Machine-learning estimates, not calculations

Compound & Functional & Remark & Work of separation [J/m²] \\
\hline
Co(101̄0) (P6₃/mmc)/Ag₂O(110) (Pn3̄m) & ML-predicted r2SCAN+rVV10 & this method failed a lab check: work of separation & 2.8 \\
MgGeP₂(110) (I4̄2d)/Li₂Te(111) (Fm3̄m) & ML-predicted r2SCAN+rVV10 & - & 0.4 \\
R3m MoS2(0001) on P-4m2 AlGaAs2(100) [zincblende (110)] & ML-predicted r2SCAN+rVV10 & - & 0.2 \\
Ce(001) on WC-ended W2C(110) (ζ-Fe2N structure) & ML-predicted r2SCAN+rVV10 & this method has passed no lab check, and failed one on pairs that react & 4.1 \\